Output of a DFT surrogate for materials that may not exist.

ML-r²SCAN+U gives the Ca_Lu + Lu_Ca antisite pair in Ca₂LuTaO₆ (space group P2₁/c, monoclinic) (charge: 0) a ΔE for site exchange of a nearby atom pair of 0.90 eV.

ML-r²SCAN+U predicts that Nb and Ni on each other's sites in Ca3NiNb2Te9 (space group P-3m1) (charge: 0) has a ΔE for site exchange of a nearby atom pair of 1.23 eV.

ML-r²SCAN predicts that Ti and W on each other's sites in TiW2Al (space group Fm-3m) (charge: 0) has a ΔE for site exchange of a nearby atom pair of -0.51 eV.

ML-r²SCAN predicts that the B_Ca + Ca_B antisite pair in CaSc₂Cr₄B₁₀ (space group Pmm2, orthorhombic) (charge: 0) has a ΔE for site exchange of a nearby atom pair of 6.33 eV.

ML-r²SCAN predicts that the Bi_Cd + Cd_Bi antisite pair in Bi₂CdS₄ (space group C2/m, monoclinic) (charge: 0) has a ΔE for site exchange of a nearby atom pair of 0.65 eV.

ML-r²SCAN gives Cl and W on each other's sites in LuWO4Cl (space group P-1) (charge: 0) a ΔE for site exchange of a nearby atom pair of 8.62 eV.

ML-r²SCAN predicts that the Al_Pt + Pt_Al antisite pair in PtAl₂ (space group Fm-3m, cubic) (charge: 0) has a ΔE for site exchange of a nearby atom pair of 3.29 eV.

ML-r²SCAN predicts that the Ta_Sn + Sn_Ta antisite pair in Cr₂TaSn (space group P4/mmm, tetragonal) (charge: 0) has a ΔE for site exchange of a nearby atom pair of 0.92 eV.

ML-r²SCAN predicts that the Pb_U + U_Pb antisite pair in Pb₂USe₂(AsSe₄)₂ (space group P-1, triclinic) (charge: 0) has a ΔE for site exchange of a nearby atom pair of 1.16 eV.

ML-r²SCAN gives Cd and Pd on each other's sites in LaPdCd (space group P-62m) (charge: 0) a ΔE for site exchange of a nearby atom pair of 0.85 eV.

ML-r²SCAN gives the Pd_Be + Be_Pd antisite pair in Pd₃Be₂ (space group P-3m1, trigonal) (charge: 0) a ΔE for site exchange of a nearby atom pair of 2.13 eV.

ML-r²SCAN predicts that the Ni_Si + Si_Ni antisite pair in NiSi (space group Pnma, orthorhombic) (charge: 0) has a ΔE for site exchange of a nearby atom pair of 2.65 eV.

ML-r²SCAN predicts that the S_Se + Se_S antisite pair in Zr₃Hg₅Se₂S₉ (space group P1, triclinic) (charge: 0) has a ΔE for site exchange of a nearby atom pair of -0.13 eV.

ML-r²SCAN gives the P_S + S_P antisite pair in AlPS₄ (space group I-4, tetragonal) (charge: 0) a ΔE for site exchange of a nearby atom pair of 4.36 eV.

ML-r²SCAN predicts that the Ir_In + In_Ir antisite pair in Ir₄In₅ (space group P2₁/m, monoclinic) (charge: 0) has a ΔE for site exchange of a nearby atom pair of 1.74 eV.

ML-r²SCAN+rVV10 gives As and Eu on each other's sites in CsEuAsSe3 (space group P21/c) (charge: 0) a ΔE for site exchange of a nearby atom pair of 1.81 eV.

ML-r²SCAN+rVV10 gives the Te_Se + Se_Te antisite pair in ordered GeSe₀.₅Te₀.₅ (space group Pmc2₁, orthorhombic) (charge: 0) a ΔE for site exchange of a nearby atom pair of -0.01 eV.

ML-r²SCAN predicts that As and Cu on each other's sites in Na2CuAs (space group Cmcm) (charge: 0) has a ΔE for site exchange of a nearby atom pair of 2.02 eV.

ML-r²SCAN predicts that Mn and Ce on each other's sites in La<sub>2</sub>MnCeS<sub>6</sub> (space group P2<sub>1</sub>/c) (charge: 0) has a ΔE for site exchange of a nearby atom pair of 0.84 eV.

ML-r²SCAN predicts that the Cu_Au + Au_Cu antisite pair in Zr₆Cu₇Au₁₆ (space group Pc, monoclinic) (charge: 0) has a ΔE for site exchange of a nearby atom pair of -0.03 eV.

ML-r²SCAN predicts that the Ga_Sc + Sc_Ga antisite pair in ordered Ga₀.₂₅Sc₀.₇₅N (space group Pm-3m, cubic) (charge: 0) has a ΔE for site exchange of a nearby atom pair of 0.52 eV.

ML-r²SCAN gives Ba and Y on each other's sites in BaY2O4 (space group Pnma) (charge: 0) a ΔE for site exchange of a nearby atom pair of 2.18 eV.

ML-r²SCAN gives the Co_Cu + Cu_Co antisite pair in Ba₅Co₁₀Cu₂Ge₁₀ (space group P-3m1, trigonal) (charge: 0) a ΔE for site exchange of a nearby atom pair of 0.15 eV.

ML-r²SCAN+U gives the Ni_Ac + Ac_Ni antisite pair in Ac₃Ni₂GaO₉ (space group P-3m1, trigonal) (charge: 0) a ΔE for site exchange of a nearby atom pair of 5.48 eV.